Estimates, from a fitted model

Columns: ML-estimated band gap [eV]; ML-estimated average atomic volume [Å³]; ML-estimated compression modulus [gigapascals]
BiI2.4F0.6 | 1.7, 36.9, 15.6
Nd<sub>7</sub>S<sub>6</sub>Br<sub>9</sub> | 3.2, 28.0, 42.9
Ho3Bi5O12 | 2.9, 15.83, 78
CuGaPTe | 1.2, 22.0, 68
TcH<sub>6</sub>C<sub>3</sub>N<sub>3</sub>O | 3.1, 10.58, 12.9
CsPd<sub>2</sub>AuO<sub>3</sub>F<sub>2</sub> | 1.5, 17.77, 43.5
K<sub>2.57</sub>Rb<sub>0.43</sub>SiF<sub>7</sub> | 9.3, 15.46, 29.2
Ca<sub>12</sub>Si<sub>17</sub>(Ga<sub>4</sub>O<sub>29</sub>)<sub>2</sub> | 6.6, 10.93, 138